Estimates from a network trained on simulations for known or invented materials

VZn5 (space group P4/mmm) / ML-DFT-r2SCAN / absorption of a small sphere in water (700 to 1350 nm) 3.45 μm²/μm³
LaWSc2 (space group P4/mmm) / ML-DFT-r2SCAN / absorption of a small sphere in water (700 to 1350 nm) 4.56 μm²/μm³
HfBa2 (space group Cmcm) / ML-DFT-r2SCAN / absorption of a small sphere in water (700 to 1350 nm) 6.49 μm²/μm³
Ca8Ti8Ge7Sb5O26 (space group P-1) / ML-DFT-r2SCAN / absorption of a small sphere in water (700 to 1350 nm) 4.05 μm²/μm³
Y2GaBi4 (space group I4/mmm) / ML-r2SCAN+rVV10 / absorption of a small sphere in water (700 to 1350 nm) 3.92 μm²/μm³
Y2LuAgO (space group P4/mmm) / ML-DFT-r2SCAN / absorption of a small sphere in water (700 to 1350 nm) 7.22 μm²/μm³
Sr6ZnGa (space group I-42m) / ML-DFT-r2SCAN / absorption of a small sphere in water (700 to 1350 nm) 6.62 μm²/μm³
Y9Zr2Al9Ga9Ni2 (space group C222) / ML-DFT-r2SCAN / absorption of a small sphere in water (700 to 1350 nm) 4.22 μm²/μm³
Ba5Rh2Te2 (space group Cmce) / ML-r2SCAN+rVV10 / absorption of a small sphere in water (700 to 1350 nm) 5.07 μm²/μm³
Ta16NiRh20Au3 (space group C2/m) / ML-DFT-r2SCAN / absorption of a small sphere in water (700 to 1350 nm) 3.81 μm²/μm³
Lu3Sc3Cu2Rh8 (space group P4/mmm) / ML-DFT-r2SCAN / absorption of a small sphere in water (700 to 1350 nm) 5.32 μm²/μm³
Y3Ga2As4 (space group C2/m) / ML-DFT-r2SCAN / absorption of a small sphere in water (700 to 1350 nm) 6.21 μm²/μm³
Al18Zn2Si10Ir12Rh3 (space group Pm) / ML-DFT-r2SCAN / absorption of a small sphere in water (700 to 1350 nm) 6.91 μm²/μm³
Na3Mn2Ga4Rh5Pb (space group P4/mmm) / ML-DFT-r2SCAN / absorption of a small sphere in water (700 to 1350 nm) 5.52 μm²/μm³
CeGa2In (space group Fm-3m) / ML-DFT-r2SCAN / absorption of a small sphere in water (700 to 1350 nm) 3.26 μm²/μm³
Cu3InTe4 (space group P-4m2) / ML-r2SCAN+rVV10 / absorption of a small sphere in water (700 to 1350 nm) 20.4 μm²/μm³